Estimates, from a fitted model

Columns: ML-estimated band gap [eV]; ML-estimated formation enthalpy [eV/atom]; ML-estimated Debye temperature [K]; ML-estimated thermal conductivity [W/mK]
RbCaFeF6 [#163] | 3.99 -3.2 314 2.12
Li5.95Na0.05PS5Cl | 3.83 -1.3 355 1.54
Cd0.7Hg0.3Te | 0.73 -0.40 150 1.17
Pb0.85Ge0.15Se | 0.26 -0.46 168 0.89
KBaBO3 | 5.38 -2.8 286 1.74
Li2Ga2GeS5.7Se0.3 | 3.49 -1.0 313 2.53
Gd2TlCrO6 | 2.31 -2.8 359 2.15
Cd0.6Be0.4Se | 2.61 -0.76 235 2.29
TmSeClO3 [Pnma] | 5.03 -2.3 251 2.28
Gd1.2Y0.8Sn2O7 [#227] | 4.83 -2.9 506 2.27
Ba2CeMnO6 | 2.47 -3.1 393 2.72
KCaAs | 1.27 -1.0 250 2.29
YTa0.03Nb0.97O4 | 4.64 -3.5 480 3.05
Cs3P0.9As0.1W3O13 | 3.37 -2.4 262 1.13
SbSeS | 1.40 -0.24 188 1.27
Ag0.45Cu2.55PS4 | 2.36 -0.36 317 1.02
BaSbAgSe3 | 1.57 -0.9 177 0.437
Ba0.98Eu0.02Cd2P2 | 1.28 -0.73 262 3.05
Tl1.94Na0.06HgSiSe4 | 1.61 -0.42 131 0.305
Co0.08Ni0.92H2Se2 | 1.39 -0.22 226 2.63
CsPbBr1.05Cl1.95 | 2.70 -1.6 137 0.385
Ba0.31Sn0.69Te | 0.72 -0.78 176 0.85
EuTb2O3.94S0.06 | 2.24 -3.7 361 2.44
Li2Al2SnS6 | 3.22 -1.2 315 1.86